{"formula": "CeNi5 (20-21) surface", "sg": "P6/mmm, No. 191", "xc": "ML-r2SCAN", "work function [eV]": 3.84}
{"formula": "Ni3ScZr2", "sg": "P4/mmm, No. 123", "xc": "ML-r2SCAN", "bulk modulus [GPa]": 132}